The (102) facet of Ge2PoSe6 (space group I-42d) was studied in ML-r²SCAN+rVV10, where its E_vac − E_VBM equals 5.62 eV.